Estimated by a model fitted to DFT

Within estimated r2SCAN+rVV10, Pnnm CuSe2(101) on P63/mmc C(0001) is found to have an ideal work of separation of 0.3 J m⁻².
tetragonal Ta5Ge3(101) deposited on monoclinic MoO2(10-1) was studied in estimated r2SCAN+rVV10, where its ideal work of separation equals 3.1 J m⁻².
Tl(0001)/C54-type TiSi2(001) was studied in estimated r2SCAN+rVV10 (remark: this method has passed no lab check, and failed one on pairs that react), where its ideal work of separation equals 1.3 J m⁻².
Within estimated r2SCAN+rVV10, cubic CsPbCl3(100) deposited on cubic Ge(100) is found to have an ideal work of separation of 0.4 J m⁻².
R-3m HgIn(11-20) on P63/mmc Ti2InN(0001) was studied in estimated r2SCAN+rVV10, where its ideal work of separation equals 3 J m⁻².
cubic CeO2(111) deposited on tetragonal ScVO4(101) was studied in estimated r2SCAN+rVV10, where its ideal work of separation equals 1.2 J m⁻².
Within estimated r2SCAN+rVV10, P-3m1 Ta2C(0001) on Fddd RuAl2(001) (remark: this method failed a lab check: work of separation) is found to have an ideal work of separation of 4.6 J m⁻².
Within estimated r2SCAN+rVV10, Pm-3m PrMg(110) on Cmcm HfGe2(010) is found to have an ideal work of separation of 2.5 J m⁻².
Ag(111)/Al2SiO5(101) was studied in estimated r2SCAN+rVV10 (remark: this method failed a lab check: a work of adhesion's change between two substrates), where its ideal work of separation equals 0.6 J m⁻².
Within estimated r2SCAN+rVV10, hexagonal TiB2(0001) deposited on hexagonal Pd2Si(0001) is found to have an ideal work of separation of 4.3 J m⁻².
Within estimated r2SCAN+rVV10, tetragonal Zr3Si(110) deposited on cubic ZnS(110) (remark: this method failed a lab check: work of separation) is found to have an ideal work of separation of 2.5 J m⁻².
Within estimated r2SCAN+rVV10, R-3m LiPb(11-20) on Fm-3m Co2MnSi(111) is found to have an ideal work of separation of 2.4 J m⁻².
Within estimated r2SCAN+rVV10, α-Pa(101) deposited on hexagonal TaB2(10-11) is found to have an ideal work of separation of 3.9 J m⁻².
Within estimated r2SCAN+rVV10, cubic TmAu(110) deposited on antifluorite Na2Te(111) (remark: this method failed a lab check: work of separation) is found to have an ideal work of separation of 0.6 J m⁻².
Within estimated r2SCAN+rVV10, cubic LiCl(100) deposited on kesterite Cu2ZnSnS4(100) is found to have an ideal work of separation of 0.2 J m⁻².
Within estimated r2SCAN+rVV10, orthorhombic HfSi(110) deposited on bcc W(100) is found to have an ideal work of separation of 4.5 J m⁻².